Estimates for ideal, clean interfaces

{"formula": "Pa-3 PdSb2(100) on Im-3m Mo(110)", "xc": "ML-r²SCAN+rVV10", "separation work [J/m^2]": 2.63}
{"formula": "titanium nitride (001)/nickel disilicide (111) (fluorite type) interface", "xc": "ML-r²SCAN+rVV10", "remark": "this method has passed no lab check, and failed one on pairs that react", "ideal work of separation (W_sep) [J/m^2]": 1.7}
{"formula": "Fm-3m hafnium dodecaboride (100)/Pm-3m YAg(100)", "xc": "ML-r²SCAN+rVV10", "separation work [J/m^2]": 4.17}
{"formula": "Cmcm magnesium dititanate (110)/I41/a calcium tungstate (001)", "xc": "ML-r²SCAN+rVV10", "separation work [J/m^2]": 0.97}
{"formula": "Pm-3m TaIr3(110)/R3m molybdenum disulfide (0001)", "xc": "ML-r²SCAN+rVV10", "remark": "this method failed a lab check: work of separation", "separation work [J/m^2]": 2.04}
{"formula": "Pm-3m MgAg(110)/Fd-3m TiW(110) [bcc (110)]", "xc": "ML-r²SCAN+rVV10", "separation work [J/m^2]": 3.17}
{"formula": "Li(110) on CaMoO4(112) (scheelite structure)", "xc": "ML-r²SCAN+rVV10", "remark": "this method failed a lab check: a work of adhesion's change between two substrates", "ideal work of separation (W_sep) [J/m^2]": 1.31}
{"formula": "Im-3m tungsten(110)/P213 rhodium silicide (100)", "xc": "ML-r²SCAN+rVV10", "separation work [J/m^2]": 4.38}